Estimated by a model fitted to DFT

orthorhombic BiVO4 (010) on a cubic LiCl (100) substrate was studied in ML-estimated r²SCAN+rVV10, where its interfacial work of separation equals 0.66 J m-2.
cubic HoTe (100) on a 4H SiC (10-10) substrate was studied in ML-estimated r²SCAN+rVV10 (remark: this method failed a lab check: work of separation), where its interfacial work of separation equals 1.96 J m-2.
Within ML-estimated r²SCAN+rVV10, tetragonal ZrH2 (101) on a C15 NdMg2 (110) substrate is found to have an interfacial work of separation of 1.71 J m-2.
Within ML-estimated r²SCAN+rVV10, orthorhombic Ir2Si (010) on a cubic Cu3TaSe4 (100) substrate (remark: this method failed a lab check: work of separation) is found to have an interfacial work of separation of 1.32 J m-2.
Within ML-estimated r²SCAN+rVV10, orthorhombic Pt3Ge2 (101) on a hexagonal Si3N4 (10-10) substrate (remark: this method failed a lab check: work of separation) is found to have an interfacial work of separation of 1.74 J m-2.
tetragonal Ti5Se4 (110) on a B2 TbMg (100) substrate was studied in ML-estimated r²SCAN+rVV10, where its interfacial work of separation equals 2 J m-2.
orthorhombic CaAg (010) on a tetragonal CrO2 (110) substrate was studied in ML-estimated r²SCAN+rVV10, where its interfacial work of separation equals 2.97 J m-2.
Within ML-estimated r²SCAN+rVV10, hcp Os (10-11) on a hexagonal Hf5Al3N (10-10) substrate is found to have an interfacial work of separation of 5.3 J m-2.